Estimates for ideal, clean interfaces

At the ML-r²SCAN+rVV10 level, orthorhombic BaCl$_{2}$ (001) grown on cubic CdTe (111)A shows a work of separation of 0.5 J/m².